Surrogate-model predictions

compound & space group & system & theory & remark & result \\
\hline
Hf0.5Zr0.5O2 in hafnia's polar orthorhombic form, with Hf and Zr in alternate (001) planes & - & iron on the hafnium site next to a Sr_Zr substitution & ML-estimated HSE06 & shallow levels aren't counted & position of the -1/-3 level above the VBM 1.66 eV \\
wurtzite AlN & - & nearest-neighbour pair of substitutional Mg on the Al site and Ga substituting for N & surrogate HSE06 & shallow levels aren't counted & energy of the +4/+3 transition above the valence band top 0.3 eV \\
gallium nitride & - & vanadium interstitial adjacent to an iron-for-gallium substitution & ML-estimated HSE06 & shallow levels aren't counted & transition level above valence band (+1/0) 2.37 eV \\
alpha-Al2O3 & R-3c & La on Al's site next to Sr on Al's site & surrogate HSE06 & shallow levels aren't counted & +3/+2 level, VBM-referenced 0.1 eV \\
diamond cubic Si & - & phosphorus in place of one silicon atom paired with a Si_i interstitial & ML-HSE06 & shallow levels aren't counted & ε(+3/+1) above the valence band maximum 0.03 eV \\
β-Si3N4 & - & substitutional sodium on the silicon sublattice beside substitutional sodium on the silicon sublattice & estimated HSE06 & shallow levels aren't counted & thermodynamic -5/-6 level above the valence band 3.74 eV \\
crystalline InGaZnO4, with Ga and Zn ordered in rows & - & Ge_Ga substitutional defect next to a vacancy on the Zn sublattice & ML-estimated HSE06 & shallow levels aren't counted & ε(+2/-1) referenced to the valence band edge 0.84 eV \\
4H-SiC & - & one N atom in place of a host C atom as a nearest neighbour of one Cl atom in place of a host C atom & estimated HSE06 & shallow levels aren't counted & position of the +4/+3 level above the VBM 1.23 eV \\
zinc-blende GaAs & F-43m & O_As-Ta_Ga pair & surrogate HSE06 & shallow levels aren't counted & ε(+1/0) − E_V 0.99 eV \\
cubic ZnS & - & vanadium interstitial next to a Mn interstitial & estimated HSE06 & shallow levels aren't counted & transition level above valence band (+4/+3) 0.41 eV \\
B4 ZnO & - & 1NN complex of an interstitial Be atom with the Mo_Zn substitutional defect & ML-HSE06 & shallow levels aren't counted & transition level above valence band (+3/+2) 1.78 eV \\
h-BN & - & complex of interstitial K and Li occupying one B site at nearest-neighbour separation & ML-HSE06 & shallow levels aren't counted & transition level above valence band (0/-1) 1.64 eV \\
α-quartz SiO2 & - & Sb on the Si sublattice adjacent to an interstitial Na atom & ML-predicted HSE06 & shallow levels aren't counted & +2/+1 charge-state transition energy above the VBM 3.35 eV \\
orthorhombic Si2N2O & - & complex of Sc substituting for Si and one K atom in place of a host Si atom at nearest-neighbour separation & ML-estimated HSE06 & shallow levels aren't counted & thermodynamic -1/-2 level above the valence band 1.99 eV \\
monoclinic ZrO2 & - & Mn-on-Zr substitution directly beside an interstitial Cr atom & ML-HSE06 & shallow levels aren't counted & +4/+3 level, VBM-referenced 0.34 eV \\
hafnon, HfSiO4 & - & La substituting for Hf as a nearest neighbour of substitutional P on the Hf site & ML-estimated HSE06 & shallow levels aren't counted & +2/+1 level, VBM-referenced 0.07 eV \\
cubic Sc2O3 & - & B_Sc-Ga_Sc pair & surrogate HSE06 & shallow levels aren't counted & transition level above valence band (+1/0) 0.83 eV \\
zinc-blende GaSb & F-43m & interstitial Cl as a nearest neighbour of the Zn_Ga substitutional defect & ML-HSE06 & shallow levels aren't counted & E(0/-2) − E_VBM 0.64 eV \\
wurtzite BeO & - & nearest-neighbor pair of an extra, interstitial potassium atom and an extra, interstitial copper atom & surrogate HSE06 & shallow levels aren't counted & thermodynamic charge transition level (+2/0) from the valence band 6.43 eV \\
β-Ga2O3 & - & one K atom in an interstitial position and a single Fe interstitial on neighbouring sites & ML-HSE06 & shallow levels aren't counted & ε(+2/+1) − E_V 3.34 eV \\
bixbyite In2O3 & - & As_O-Mn_i pair & estimated HSE06 & shallow levels aren't counted & position of the +4/+3 level above the VBM 0.76 eV \\
diamond (C) & - & B substituting for C with the Ca_C substitutional defect as its nearest neighbour & ML-HSE06 & shallow levels aren't counted & transition level above valence band (+2/+1) 0.33 eV \\
rock-salt MgO & - & complex of Ca substituting for Mg and Sc substituting for Mg & surrogate HSE06 & shallow levels aren't counted & location of ε(0/-1) above the valence band edge 6.46 eV \\
diamond-cubic germanium & - & substitutional vanadium impurity complexed with a substitutional Ti impurity & ML-estimated HSE & shallow levels aren't counted & transition level above valence band (+1/-1) 0.38 eV \\
o-HfO2 & Pca21 & complex of B occupying one Hf site and the F interstitial at nearest-neighbour separation & ML-estimated HSE06 & shallow levels aren't counted & E(-2/-4) − E_VBM 5.56 eV \\
tetragonal SrTiO3 & - & silicon on the titanium site paired with an iron atom at an interstitial site & ML-estimated HSE06 & shallow levels aren't counted & thermodynamic charge transition level (+3/+2) from the valence band 1.21 eV \\
hexagonal La2O3 & - & Sr-on-La substitution next to one Zn atom in place of a host La atom & ML-estimated HSE06 & shallow levels aren't counted & transition level above valence band (-2/-4) 4.95 eV \\
rutile TiO2 & P42/mnm & W-on-Ti substitution and Mg at a site normally held by Ti on neighbouring sites & estimated HSE06 & shallow levels aren't counted & (+2/0) level measured from the valence band maximum 0.35 eV \\
cuprite Cu2O & - & Na_Cu-Zr_Cu complex & ML-HSE06 & shallow levels aren't counted & 0/-1 level relative to the VBM 1.99 eV \\
zinc-blende InP & F-43m & Re_In-Se_P complex & ML-estimated HSE06 & shallow levels aren't counted & thermodynamic charge transition level (+2/+1) from the valence band 0.54 eV \\
In0.5Ga0.5As, with In and Ga in alternate (001) planes (the real alloy is mostly random) & - & Mo on In's site next to interstitial Be & ML-predicted HSE06 & shallow levels aren't counted & ε(+1/0) − E_V 0.61 eV \\
zinc-blende CdTe & F-43m & Cl in place of one Te atom paired with a Hf_Cd substitution & ML-estimated HSE06 & shallow levels aren't counted & transition level above valence band (+3/+1) 0.97 eV \\